Estimates for ideal, clean interfaces

At the ML-predicted r²SCAN+rVV10 level, Fm-3m PbSe(100) on P63/mmc BaAgP(10-10) shows an ideal work of separation (W$_{sep}$) of 0.79 J/m².
At the ML-predicted r²SCAN+rVV10 level, P212121 BaGeO3(001) on Fm-3m NiO(100) shows an ideal work of separation (W$_{sep}$) of 0.92 J/m².
At the ML-predicted r²SCAN+rVV10 level, R-3m antimony(0001) with a Pm-3m HfRu(110) overlayer shows an ideal work of separation (W$_{sep}$) of 1.89 J/m².
According to ML-predicted r²SCAN+rVV10, P6/mmm YGa2(0001) on Im-3m Li(100) has an ideal work of separation (W$_{sep}$) of 2.17 J/m².
According to ML-predicted r²SCAN+rVV10, Fm-3m tantalum nitride (100) with a Fd-3m MgCu$_2$(100) overlayer has an ideal work of separation (W$_{sep}$) of 1.81 J/m².
At the ML-predicted r²SCAN+rVV10 level, Pa-3 PdSb2(110) on P213 RhSi(110) shows an ideal work of separation (W$_{sep}$) of 2.02 J/m².
At the ML-predicted r²SCAN+rVV10 level, Pm-3m LaZn(110) with a P6$_3$/mmc thulium(10-11) overlayer shows an ideal work of separation (W$_{sep}$) of 2.05 J/m².
According to ML-predicted r²SCAN+rVV10, Pbcm lead(II) oxide (100) with a P-1 HZO(110) [baddeleyite (110)] overlayer has an ideal work of separation (W$_{sep}$) of 0.6 J/m².
According to ML-predicted r²SCAN+rVV10, R-3c Zr$_3$O(0001) with a P6$_3$/mmc samarium(0001) overlayer has an ideal work of separation (W$_{sep}$) of 2.91 J/m².
At the ML-predicted r²SCAN+rVV10 level, R-3c indium fluoride (01-12) with a P6$_3$/mmc beryllium(0001) overlayer (remark: this method failed a lab check: work of separation) shows an ideal work of separation (W$_{sep}$) of 0.68 J/m².
At the ML-predicted r²SCAN+rVV10 level, P4/mmm titanium aluminide (001) with a Pm-3m cobalt aluminide (100) overlayer shows an ideal work of separation (W$_{sep}$) of 7.23 J/m².
At the ML-predicted r²SCAN+rVV10 level, I4/mmm K$_2$MgH$_4$(001) with an I4/mmm Cs$_2$HgO$_2$(001) overlayer shows an ideal work of separation (W$_{sep}$) of 0.21 J/m².
According to ML-predicted r²SCAN+rVV10, I4/mmm Na$_2$HgO$_2$(001) with a Fm-3m lanthanum monotelluride (100) overlayer (remark: this method failed a lab check: work of separation) has an ideal work of separation (W$_{sep}$) of 1.68 J/m².
According to ML-predicted r²SCAN+rVV10, Fm-3m Co(111) on F-43m BN(110) (remark: this method failed a lab check: work of separation) has an ideal work of separation (W$_{sep}$) of 2.05 J/m².
At the ML-predicted r²SCAN+rVV10 level, the ε-TaN-structured tantalum nitride (11−20)/silver(001) interface (remark: this method has passed no lab check, and failed one on pairs that react) shows a separation work of 1.3 J/m².
According to ML-predicted r²SCAN+rVV10, F-43m aluminum arsenide (111)B with a P-62m CaAgP(10-10) overlayer has an ideal work of separation (W$_{sep}$) of 2 J/m².
According to ML-predicted r²SCAN+rVV10, Ibam V$_6$Si$_5$(010) with a C2/m niobium ditelluride (10-1) overlayer has an ideal work of separation (W$_{sep}$) of 1.37 J/m².
At the ML-predicted r²SCAN+rVV10 level, Fm-3m lithium selenide (110) with a Fd-3m lanthanum zirconate (110) overlayer shows an ideal work of separation (W$_{sep}$) of 0.63 J/m².
At the ML-predicted r²SCAN+rVV10 level, Pm-3m PrMg(111) with a P6$_3$/mmc lanthanum(0001) overlayer shows an ideal work of separation (W$_{sep}$) of 1.71 J/m².
At the ML-predicted r²SCAN+rVV10 level, Fm-3m iridium(110) with a Pnnm Ti$_2$Se(110) overlayer shows an ideal work of separation (W$_{sep}$) of 5.51 J/m².
According to ML-predicted r²SCAN+rVV10, P63/mcm Nb5N6(0001) on P63/mmc Os(10-11) has an ideal work of separation (W$_{sep}$) of 3.06 J/m².
According to ML-predicted r²SCAN+rVV10, P4$_1$32 Mo$_3$Al$_2$C(100) with a Fm-3m tantalum carbide (100) overlayer has an ideal work of separation (W$_{sep}$) of 3.28 J/m².
According to ML-predicted r²SCAN+rVV10, Pnnm chromium tetraboride (101) with a P4/mmm CoPt(001) overlayer has an ideal work of separation (W$_{sep}$) of 4.41 J/m².
According to ML-predicted r²SCAN+rVV10, Fm-3m yttrium monoselenide (100) with an I4$_1$md niobium phosphide (001) overlayer has an ideal work of separation (W$_{sep}$) of 2.19 J/m².